{"compound": "AgSc₅Se₄", "space_group": "Pmc2₁", "system": "neutral V_Se, Se-rich regime", "method": "ML-r²SCAN", "formation energy E_f [eV]": 4.2}
{"compound": "FeZr₁₂Cu₃", "space_group": "P4/mmm", "system": "neutral V_Cu, Cu-rich regime", "method": "ML-r²SCAN", "formation energy E_f [eV]": 1.5}
{"compound": "ScSiS₃", "space_group": "R3̄", "system": "neutral V_Sc, Sc-rich regime", "method": "ML-r2SCAN+rVV10", "formation energy E_f [eV]": 7.7}
{"compound": "BaAg₂CuV₂O₈", "space_group": "P1̄", "system": "neutral v_O, O-rich regime", "method": "ML-r²SCAN", "formation energy E_f [eV]": 3.0}
{"compound": "ZrGe₃O₈", "space_group": "P3₁21", "system": "neutral V_O, O-rich regime", "method": "ML-HSE06", "formation energy E_f [eV]": 3.3}
{"compound": "VCo6Cu", "space_group": "P4/mmm", "system": "neutral Cu vacancy, Cu-rich", "method": "ML-r²SCAN", "formation energy E_f [eV]": 1.4}
{"compound": "cobalt aluminate", "space_group": "P1", "system": "neutral V_O, O-rich regime", "method": "ML-PBE0", "formation energy E_f [eV]": 6.0}
{"compound": "Ba₈Ir₅", "space_group": "Amm2", "system": "neutral V_Ba, Ba-rich regime", "method": "ML-r²SCAN", "formation energy E_f [eV]": 1.5}
{"compound": "ZrWO₂N₂", "space_group": "P2₁", "system": "neutral V_N, N-rich regime", "method": "ML-r²SCAN", "formation energy E_f [eV]": 2.6}
{"compound": "rock-salt cadmium selenide", "system": "neutral V_Se, Se-rich regime", "method": "ML-r2SCAN+rVV10", "formation energy E_f [eV]": 1.9}
{"compound": "Zn₂Sb₂O₇", "space_group": "C2/c", "system": "neutral V_O, O-rich regime", "method": "ML-r²SCAN", "formation energy E_f [eV]": 2.5}
{"compound": "WMn₂Co₄Os", "space_group": "P4/mmm", "system": "neutral V_W, W-rich regime", "method": "ML-r²SCAN", "formation energy E_f [eV]": 2.1}
{"compound": "YPd₂As₂", "space_group": "I4/mmm", "system": "neutral V_Y, Y-rich regime", "method": "ML-r²SCAN", "formation energy E_f [eV]": 3.4}
{"compound": "ScTiN₂", "space_group": "P6₃/mmc", "system": "neutral V_N, N-rich regime", "method": "ML-r²SCAN", "formation energy E_f [eV]": 3.6}
{"compound": "CaY₃Au₄", "space_group": "R3̄m", "system": "neutral V_Au, Au-rich regime", "method": "ML-r²SCAN", "formation energy E_f [eV]": 1.8}
{"compound": "Ru2Ge3", "space_group": "Pbcn", "system": "neutral Ru vacancy, Ru-rich", "method": "ML-r²SCAN", "formation energy E_f [eV]": 2.7}